Approximate values from a learned model for materials that may not exist (not calculations)

Calculations on GaSeBi2 [P4/mmm, #123] with ML-r2SCAN+rVV10 yield a heat of formation of -0.06 eV per atom.